Task: estimate the ML-HSE06, on the structure from r2SCAN+rVV10 result for Ca3Y2S6 [C2/m].
Answer: electronic permittivity in HSE06 4.84

Task: estimate the ML-DFT-r2SCAN result for ZrO(O2) [P21/m].
Answer: electronic permittivity 4.16

Q: What does ML-DFT-r2SCAN give for Ba8CdIn6GeO16 [P2/m]?
A: The electronic permittivity by r2SCAN is 4.93.

Task: estimate the ML-DFT-HSE06 result for Mn2Ba2O5 [#40].
Answer: electronic permittivity 4.62